Machine-learning estimates, not calculations

| Formula | Theory | Remark | Result |
|---|---|---|---|
| tetragonal FePd(101)/stannite Cu2CdSnTe4(103) junction | estimated r2SCAN+rVV10 | this method failed a lab check: work of separation | work per unit area to separate the interface into two free surfaces 1.78 J/m² |
| cubic HfW2(100)/cubic Rb2O(100) junction | estimated r2SCAN+rVV10 | this method failed a lab check: work of separation | work per unit area to separate the interface into two free surfaces 0.57 J/m² |
| Fm-3m ZrC(100) on R-3 BaSnF6(01-12) | estimated r2SCAN+rVV10 | this method failed a lab check: work of separation | work per unit area to separate the interface into two free surfaces 0.93 J/m² |
| cementite-type Cr3C(011)/tetragonal CaMoO4(001) junction | estimated r2SCAN+rVV10 | this method failed a lab check: work of separation | work per unit area to separate the interface into two free surfaces 2.17 J/m² |
| cubic Nb3Al2C(100)/hexagonal NdGa2(0001) junction | estimated r2SCAN+rVV10 | - | work per unit area to separate the interface into two free surfaces 3.18 J/m² |
| P4/nmm LaOBr(001) on P21/c Ag2SiS3(001) | estimated r2SCAN+rVV10 | - | work per unit area to separate the interface into two free surfaces 0.22 J/m² |
| hexagonal Pm(0001)/hexagonal InN(0001)A junction | estimated r2SCAN+rVV10 | this method failed a lab check: work of separation | work per unit area to separate the interface into two free surfaces 3.54 J/m² |
| Zr(0001)/SrO-ended SrTiO3(001) (cubic perovskite type) stack | estimated r2SCAN+rVV10 | this method failed a lab check: a work of adhesion's change between two substrates | reversible work per unit area to separate the interface into two free surfaces 1.69 J/m² |